Estimated by a model fitted to DFT

Formula, Functional, Remark, Work of separation W_sep [J m-2]
Fd-3m MgCu2(110) on P3121 GaPO4(10-12), ML-estimated r2SCAN+rVV10, this method failed a lab check: work of separation, 1.99
cubic YbHg(100) deposited on rhombohedral gallium oxide (01-12), ML-estimated r2SCAN+rVV10, this method failed a lab check: work of separation, 2.65
orthorhombic SrSn(010) deposited on hexagonal aluminum nitride (10-10), ML-estimated r2SCAN+rVV10, this method failed a lab check: work of separation, 1.55
rhombohedral trinickel diselenide (01-12) deposited on tetragonal Nb5Te4(100), ML-estimated r2SCAN+rVV10, -, 0.78
face-centered cubic platinum(111) deposited on orthorhombic YCuS2(100), ML-estimated r2SCAN+rVV10, this method failed a lab check: work of separation, 1.87
tetragonal Pt3Ge(101) deposited on β-Ta2N(11-2-1), ML-estimated r2SCAN+rVV10, -, 4.1
hexagonal Nb4AlC3(0001) deposited on cubic FeNi3(111), ML-estimated r2SCAN+rVV10, -, 4.87
lead(111)/TaN-terminated ε-Fe2N-type ditantalum nitride (10−11), ML-estimated r2SCAN+rVV10, "this method has passed no lab check, and failed one on pairs that react", 1.55
Pm-3m ThRh3(110) on I4/mcm W5Si3(110), ML-estimated r2SCAN+rVV10, -, 5.06
cubic AuZn(110) deposited on stannite-type Cu2CdGeTe4(110), ML-estimated r2SCAN+rVV10, this method failed a lab check: work of separation, 0.95
hexagonal Nb3Se4(10-10) deposited on tetragonal molybdenum disilicide (001), ML-estimated r2SCAN+rVV10, -, 1.9
P-3m1 Er2O2Se(0001) on Pnma GeS(100), ML-estimated r2SCAN+rVV10, -, 0.45
monoclinic zirconium tritelluride (001) deposited on orthorhombic Zr2Se(100), ML-estimated r2SCAN+rVV10, -, 1.13
AlB2-type ThNi2(10-10) deposited on orthorhombic copper zinc silicon sulfide (010), ML-estimated r2SCAN+rVV10, this method failed a lab check: work of separation, 1.61
β-Co(100) deposited on rhombohedral nickel chloride (0001), ML-estimated r2SCAN+rVV10, this method failed a lab check: work of separation, 0.22
monoclinic niobium diarsenide (20-1) deposited on rhombohedral arsenic(0001), ML-estimated r2SCAN+rVV10, -, 0.56